{"compound": "Ag2BaSiTe3Se", "space_group": "C2/m", "method": "ML-r²SCAN+rVV10", "E_form [eV atom⁻¹]": -0.66}